{"formula": "glassy Ti-Ge-La-O (cation ratio Ti:Ge:La = 58:32:10)", "xc": "ML-r2SCAN+rVV10", "remark": "a learned potential made the glass", "E_form [eV per atom]": -2.84}